Predictions of a model fitted to DFT for real and hypothetical materials (not calculations):

We ran ML-HSE on Ag3BrSeO3 (#161) and found that its high-frequency relative permittivity is 4.38.
When the (10-10) surface plane of Ba3Se2O9 (#194) (from the bulk band edges) is calculated with ML-HSE, the E_vac − E_VBM is 6.04 eV.
When GaAlK2Si3O10 (#121) is calculated with ML-r²SCAN, the G-modulus is 32.3 GPa.
When a ScPd2Ga contact on CdS(0001) is calculated with ML-r2SCAN with HSE06 band edges (remark: this method failed a lab check), the φ_Bn is -0.20 eV.